## AgCuHgSiTe4 (space group I-4), Al on the Si site, in the growth environment that most promotes this defect
ML-r²SCAN with HSE06 band edges results
remark: further charges may be stable
E_form at the VBM (q = -1): 0.53 eV

## SrMg2As2 (space group P-3m1), interstitial H, in the growth environment that most promotes this defect
ML-r²SCAN+rVV10 with HSE06 band edges results
remark: further charges may be stable
E_form at the VBM (q = -1): 2.55 eV

## BaS8 (space group C2), Nb on S's site, in the growth that favours it most
ML-r²SCAN+rVV10 with HSE06 band edges results
remark: further charges may be stable
E_form at the VBM (q = -1): 5.44 eV

## SrCa(CO3)2 (space group P2_1/m), Ba on the Sr site, in the growth environment that most promotes this defect
ML-r²SCAN with HSE06 band edges results
remark: further charges may be stable
E_form at the VBM (q = -1): 6.28 eV

## Ag3AsSe4 (space group Pmn2_1), Ag monovacancy, in the growth environment that most promotes this defect
ML-r²SCAN+rVV10 with HSE06 band edges results
remark: further charges may be stable
E_form at the VBM (q = -1): 0.74 eV

## Ag6NCl3 (space group Ibca), Cl monovacancy, in the growth environment that most promotes this defect
ML-r²SCAN with HSE06 band edges results
remark: further charges may be stable
E_form at the VBM (q = -1): 2.45 eV

## Rb3Y2As3 (space group P2_1/m), Co on the Y site, in the growth environment that most promotes this defect
ML-r²SCAN+rVV10 with HSE06 band edges results
remark: further charges may be stable
E_form at the VBM (q = -1): 2.76 eV

## Ga2Si2O7 (space group P2_1/c), interstitial H, in the growth environment that most promotes this defect
ML-r²SCAN with HSE06 band edges results
remark: further charges may be stable
E_form at the VBM (q = -1): 6.89 eV

## Ra7Zr(BSe3)6 (space group R-3), Se monovacancy, in the growth environment that most promotes this defect
ML-r²SCAN with HSE06 band edges results
remark: further charges may be stable
E_form at the VBM (q = -1): 5.00 eV

## Co3PN3 (space group P63/mmc), Zr on Co's site, in the growth that favours it most
ML-r²SCAN with HSE06 band edges results
remark: further charges may be stable
E_form at the VBM (q = -1): 4.85 eV

## Zn3Be4O7 (space group P6_3), As on the O site, in the growth environment that most promotes this defect
ML-r²SCAN with HSE06 band edges results
remark: further charges may be stable
E_form at the VBM (q = -1): 7.68 eV

## Ba3ZnPtO6 (space group R-3c), N on O's site, in the growth that favours it most
ML-r²SCAN with HSE06 band edges results
remark: further charges may be stable
E_form at the VBM (q = -1): 5.43 eV